Task: estimate the ML-r2SCAN meta-GGA result for CsTh2(AsO4)3 (space group P1).
Answer: zero-point vibrational energy (ZPVE) 68.0 meV atom⁻¹

Task: estimate the ML-r2SCAN meta-GGA result for H$_{3}$PdSc$_{3}$O$_{8}$ (space group C2/m).
Answer: zero-point vibrational energy (ZPVE) 115 meV atom⁻¹